Properties predicted by machine learning for real and hypothetical materials.

Crystal	Space group	Method	Result
Mn3Si	Pm-3m	ML-DFT-r2SCAN	mean linear thermal expansion at 300 K 14.5 ppm/K
single-layer gallium(II) sulfide/vanadium nitride (100)	-	ML-r2SCAN+rVV10	unrelaxed work of separation 0.49 J/m²